# Output of a DFT surrogate for materials that may not exist

* Mg4 N12 O1 P6 (I-43m, No. 217), T = 300 K: ML-r2SCAN meta-GGA lattice thermal conductivity κ_pure of isotopically pure material 39 W/m·K
* O6 Ru1 Y2 (P2₁/c, No. 14), T = 300 K: ML-r2SCAN meta-GGA lattice thermal conductivity κ_pure of isotopically pure material 3.13 W/m·K
* Br4 Cd1 Zn1 (I4₁cd, No. 110): ML-r2SCAN meta-GGA isotopically pure average lattice thermal conductivity at 300 K (r2SCAN, BTE) 0.315 W/m·K
* O3 Te1 Y3 (R-3, No. 148), T = 300 K: ML-r2SCAN meta-GGA lattice thermal conductivity κ_pure of isotopically pure material 6.7 W/m·K